Output of a DFT surrogate for possibly hypothetical materials

When monoclinic CuInSm3PrS8 [#14] is calculated with ML-HSE (remark: 4f levels left out), the predicted band gap is 2.01 eV.
When the β-Al0.25In0.25Ga1.5O3/β-Al1.25Ga0.75O3 heterojunction on β-Al0.5Ga1.5O3(001) is calculated with an ML model of a dielectric-dependent hybrid + spin-orbit coupling (remark: this method failed a lab check), the hole barrier from the first layer into the second is 0.25 eV.
When Nd2Ru2O7 [Fd-3m] is calculated with ML-PBEsol+U, the static permittivity is 20.7.
We ran ML-r2SCAN, without spin-orbit coupling, over all directions on Ba4HfN4 [P-1] and found that its mean electron mass is 0.74 electron masses.
We ran ML-r²SCAN on hexagonal Bi4CaSi3O13 [#173] and found that its mean lattice thermal conductivity with one isotope of each element at 300 K by the Boltzmann equation in r2SCAN is 1.02 W/(m K).
When trigonal TiS2(0001) with a cubic ZrO2(111) overlayer is calculated with ML-r2SCAN+rVV10 (remark: this method failed a lab check), the work of separation is 0.38 J/m².
When melt-quenched amorphous 58SiO2·42SrO is calculated with ML-r2SCAN+rVV10 (remark: a learned potential made the glass), the Young's modulus is 63 GPa.
When tetragonal Al2SrTe4 [#97] is calculated with ML-r2SCAN+rVV10, the shear modulus is 18.0 GPa.
We ran ML-r2SCAN+rVV10 on BaI2 [Pnma] and found that its bulk modulus is 21.8 GPa.
When LiLaPd6B [F-43m] is calculated with ML-r²SCAN, the shear modulus is 43.5 GPa.
When orthorhombic VF5 [#62] is calculated with ML-r2SCAN and r2SCAN+rVV10, the static permittivity is 6.01.
When monoclinic Pt7PdNi16Fe14Ti2 [#8] is calculated with ML-r²SCAN, the energy of formation is -0.23 eV per atom.
When Pm-3m Fe4N(110) on P63mc InN(11-20) is calculated with ML-r2SCAN+rVV10 (remark: this method failed a lab check), the work of separation is 2.86 J/m².
When orthorhombic BiIn3Te3Se3 [#25] (T = 300 K) is calculated with ML-r2SCAN+rVV10, the isotopically pure lattice thermal conductivity is 1.09 W/(m K).
When Sn on In's site in AgCuInGaTe4 [I-4] is calculated with ML-HSE (remark: further charges may be stable), the transition level above valence band (0/-1) is 1.02 eV.
When the (10-10) surface plane of hexagonal CoV2As3 [#194] is calculated with ML-r²SCAN, the work function is 4.90 eV.
When Se_Ga in monoclinic AlGa3N4 [#6] is calculated with ML-r2SCAN with HSE06 band edges (remark: further charges may be stable), the transition level above valence band (+1/0) is 2.19 eV.
When melt-quenched amorphous Si0.88B0.12O1.073N0.578 is calculated with ML-r2SCAN+rVV10 (remark: a learned potential made the glass), the density is 2.47 g/cm³.
When Y3Sc3In6Pd2Pt2 [P2/m] is calculated with ML-r²SCAN, the energy of formation is -0.86 eV per atom.
We ran ML-r2SCAN+rVV10 on monoclinic UAg2O4 [#14] and found that its energy of formation is -1.97 eV per atom.
We ran ML-r²SCAN on the (001) surface plane of orthorhombic WV3 [#63] and found that its work function is 4.77 eV.
We ran ML-r2SCAN+rVV10 on trigonal Ni3As2Se8 [#164] (remark: without LO-TO splitting) and found that its top optical phonon is 327 cm⁻¹.
When the (20-3) surface of Ta4NbMo [C2/m] is calculated with ML-r²SCAN, the surface energy is 2.68 J/m².
We ran ML-r²SCAN on the (10-12) surface plane of hexagonal FeHf2C [#194] and found that its work function is 3.61 eV.
We ran an ML model of a dielectric-dependent hybrid + spin-orbit coupling on SrSnO3/Sr0.5Pb0.5Hf0.25Ti0.75O3 on PbHf0.25Ti0.75O3(001) (remark: this method failed a lab check) and found that its hole barrier from the first layer into the second is -1.68 eV.
We ran ML-r2SCAN+rVV10 with HSE06 band edges on monolayer antimonene on V(110) (remark: this method failed a lab check) and found that its electron barrier is 0.79 eV.
When the (10-1) surface plane of monoclinic VRbCl6 [#15] is calculated with ML-r2SCAN+rVV10, the ionization potential is 7.53 eV.
We ran ML-r2SCAN+rVV10 on melt-quenched amorphous 85.1TiO2·9.8Ta2O5·5.2La2O3 (remark: a learned potential made the glass) and found that its formation energy is -3.32 eV/atom.
When tetragonal Al6Co8Ca2NaGe2 [#123] is calculated with ML-r²SCAN, the energy of formation is -0.37 eV per atom.
We ran ML-r2SCAN+rVV10 on Ba6As2PI3 [C2/m] and found that its mean electron mass is 0.48 electron masses.
When the (10-1) surface plane of monoclinic Ni4Mg4O7 [#12] is calculated with ML-BEEF-vdW, on RPBE's structures, the adsorption energy of S by BEEF-vdW is 0.11 eV.
We ran ML-r²SCAN on tetragonal AlNi5Sb [#123] and found that its bulk modulus is 169 GPa.